Neural-network predictions for possibly hypothetical materials

Calculations on Cs2SrCaBr6 (space group Fm-3m) with ML-r²SCAN+rVV10 yield a G-modulus of 11 GPa.